Properties predicted by machine learning for materials that may not exist (not calculations).

We ran ML-r²SCAN+rVV10 on NaAlSn<sub>2</sub>Sb<sub>4</sub> (space group I-4) and found that its hole effective mass m<sub>h</sub>* is 0.3 m₀.
We ran ML-r²SCAN+U on Sr3Mn8MoP6O30 (space group C2) and found that its hole effective mass m<sub>h</sub>* is 12 m₀.
When Sr<sub>2</sub>LaCu<sub>3</sub>S<sub>6</sub> (space group P2<sub>1</sub>) is calculated with ML-DFT-r2SCAN, the hole effective mass m<sub>h</sub>* is 2.2 m₀.
When Sc<sub>2</sub>HfVO<sub>6</sub> (space group R3) is calculated with ML-r²SCAN+U, the hole effective mass m<sub>h</sub>* is 18 m₀.
We ran ML-r²SCAN+U on Ba<sub>5</sub>Nd<sub>8</sub>Mn<sub>4</sub>O<sub>21</sub> (space group I4/m) and found that its hole effective mass m<sub>h</sub>* is 25 m₀.
We ran ML-HSE06 with spin-orbit coupling where it matters, averaged at 300 K, over all directions on Be3ScN3 (space group Pm) and found that its ⟨m<sub>h</sub>*⟩ (HSE06) is 0.8 m₀.
When Na<sub>2</sub>OsCl<sub>6</sub> (space group R-3) is calculated with ML-r²SCAN+rVV10, the hole effective mass m<sub>h</sub>* is 6 m₀.
We ran ML-r²SCAN+rVV10 on CsRbCdSnTe<sub>4</sub> (space group P-42c) and found that its hole effective mass m<sub>h</sub>* is 0.9 m₀.
When InMoO4Cl (space group Pbam) is calculated with ML-DFT-r2SCAN, the hole effective mass m<sub>h</sub>* is 4 m₀.
When BaP2Se6 (space group R3) is calculated with ML-r²SCAN+rVV10, the hole effective mass m<sub>h</sub>* is 1.4 m₀.
When BaRa<sub>2</sub>Sc<sub>2</sub>O<sub>6</sub> (space group I4/mmm) is calculated with ML-DFT-r2SCAN, the hole effective mass m<sub>h</sub>* is 1.6 m₀.
We ran ML-r²SCAN+U on MgTcY2O6 (space group R-3) and found that its hole effective mass m<sub>h</sub>* is 4 m₀.
When La<sub>4</sub>Zn<sub>3</sub>O<sub>9</sub> (space group P4/mnc) is calculated with ML-r²SCAN+U, the hole effective mass m<sub>h</sub>* is 1.2 m₀.
We ran ML-DFT-r2SCAN on ZnTiWO<sub>6</sub> (space group P-31c) and found that its hole effective mass m<sub>h</sub>* is 1.9 m₀.
We ran ML-r²SCAN+rVV10 on RbNaPo (space group Pnma) and found that its hole effective mass m<sub>h</sub>* is 1.7 m₀.
We ran ML-DFT-r2SCAN on BaAlF<sub>5</sub> (space group C2/c) and found that its hole effective mass m<sub>h</sub>* is 10 m₀.
When K<sub>2</sub>Mg<sub>3</sub>GeN<sub>4</sub> (space group C222) is calculated with ML-r²SCAN+rVV10, the hole effective mass m<sub>h</sub>* is 2.1 m₀.
When C<sub>14</sub>H<sub>20</sub>AuNS (space group P-1) is calculated with ML-r²SCAN+rVV10, the hole effective mass m<sub>h</sub>* is 6 m₀.
When ErZnCd<sub>3</sub>NO<sub>8</sub> (space group C2/c) is calculated with ML-r²SCAN+rVV10, the hole effective mass m<sub>h</sub>* is 2.6 m₀.
When C<sub>15</sub>H<sub>15</sub>MnN<sub>4</sub>O<sub>5</sub> (space group P-1) is calculated with ML-r²SCAN+rVV10, the hole effective mass m<sub>h</sub>* is 20 m₀.
When Rb<sub>3</sub>Y<sub>2</sub>ScS<sub>6</sub> (space group C2/m) is calculated with ML-r²SCAN+rVV10, the hole effective mass m<sub>h</sub>* is 0.9 m₀.
We ran ML-DFT-r2SCAN on LiZn<sub>2</sub>RhPbF<sub>10</sub> (space group C2/m) and found that its hole effective mass m<sub>h</sub>* is 8 m₀.
When Cs<sub>2</sub>Ga<sub>2</sub>As<sub>2</sub>O<sub>7</sub> (space group P-3m1) is calculated with ML-DFT-r2SCAN, the hole effective mass m<sub>h</sub>* is 10 m₀.
We ran ML-r²SCAN+rVV10 on AlNi<sub>3</sub>CN<sub>3</sub>O<sub>16</sub> (space group P2) and found that its hole effective mass m<sub>h</sub>* is 14 m₀.